Crystal & Space group & Theory & Remark & Result \\
\hline
interface between Hf (0001) and Ti-terminated PbTiO₃ (100) (tetragonal perovskite type) & - & ML-r2SCAN+rVV10 with HSE06 band edges & - & electron barrier 0.23 eV \\
Zn0.1875Cd0.8125Se/Al0.5625Ga0.4375As0.3125Sb0.6875 on InP(001) & - & ML-HSE06 with spin–orbit coupling & this method failed a lab check & hole barrier from the first layer into the second -1.21 eV \\
TaCr2 on AlGaN2(000-1) & - & ML-r2SCAN with HSE06 band edges & this method failed a lab check & electron barrier 1.55 eV \\
(110) HfSc₄Zn₃Si₆Pd₇ surface & Im3̄m, cubic & ML-r2SCAN & - & work function 4.13 eV \\
SrPtIrSi2 & I-4m2 & ML-r2SCAN & - & shear modulus 69 GPa \\
YTa₆SiMoPb₃ & Pnma, orthorhombic & ML-r2SCAN & - & plasma frequency 2.66 eV \\
Hg4Te3S & P-1 & ML-G0W0 with spin-orbit coupling & - & predicted band gap 0.50 eV \\
Ca₂LaMgN & P4/mmm, tetragonal & ML-r2SCAN+rVV10 & - & predicted band gap 0.00 eV \\
glassy Hf₀.₆₈La₀.₁₆Ta₀.₀₉Sr₀.₀₇O₁.₈₉₅ & - & ML-r2SCAN & a learned potential made the glass & static dielectric constant 19.5 \\
Al₀.₄₃₇₅In₀.₅₆₂₅As/Ga₀.₄₃₇₅Al₀.₅₆₂₅Sb interface (substrate: InAs(001)) & - & ML-HSE06 with spin–orbit coupling & this method failed a lab check & electron barrier from the first layer into the second 0.81 eV \\
glassy Se₇₆Si₂₄ & - & an ML model of a learned potential & - & density 3.32 g/cm³ \\
glassy Al₀.₇₅Si₀.₂₅OxNy (N/(N+O) = 0.36) & - & ML-r2SCAN & a learned potential made the glass & formation energy -2.33 eV/atom \\